These calculated values have been blurred a little, so none is exact.

For a SiSn (6.25% Sn)/SiGe (21.875% Ge) heterostructure, (110) orientation, at the in-plane lattice constant of Si0.75Ge0.25, the conduction band lineup (Si0.78125Ge0.21875 measured from Si0.9375Sn0.0625) expected from approximate HSE06 + SOC is 0.12 eV.
Approximate HSE06 + SOC puts the conduction band lineup (Hg0.25Mg0.75Se measured from Hg0.5625Cd0.4375S) for Hg0.5625Cd0.4375S/Hg0.25Mg0.75Se on InP(001) at about 1.15 eV.
For a system consisting of an Al0.625Ga0.375As0.6875P0.3125/AlAs heterostructure, (110) orientation, at the in-plane lattice constant of GaAs, the approximate HSE06 + SOC conduction band lineup (AlAs measured from Al0.625Ga0.375As0.6875P0.3125) is -0.31 eV.
Turning to an Al0.125Ga0.875As0.3125P0.6875/AlGaP (50% Al) heterostructure, (001) orientation, at the in-plane lattice constant of GaP, the approximate HSE06 + SOC conduction band lineup (Al0.5Ga0.5P measured from Al0.125Ga0.875As0.3125P0.6875) amounts to about 0.0 eV.
The approximate HSE06 + SOC prediction for the conduction band lineup (In0.3125Al0.6875As0.8125Sb0.1875 measured from In0.625Al0.0625Ga0.3125As0.8125Sb0.1875) of In0.625Al0.0625Ga0.3125As0.8125Sb0.1875/In0.3125Al0.6875As0.8125Sb0.1875 on InP(001) is about 0.72 eV.
The value we adopt for the approximate HSE06 + SOC conduction band lineup (Al0.5625Ga0.4375As measured from Al0.4375Ga0.5625As0.75P0.25) of an Al0.4375Ga0.5625As0.75P0.25/AlGaAs (56.25% Al) heterostructure, (001) orientation, at the in-plane lattice constant of GaAs is 0.2 eV.
Within approximate HSE06 + SOC, the conduction band lineup (Si0.03125Ge0.96875 measured from AlAs0.875Sb0.125) for AlAs0.875Sb0.125/Si0.03125Ge0.96875 on Ge(110) (remark: this method failed a lab check: barrier for electrons) comes to about 0.3 eV.
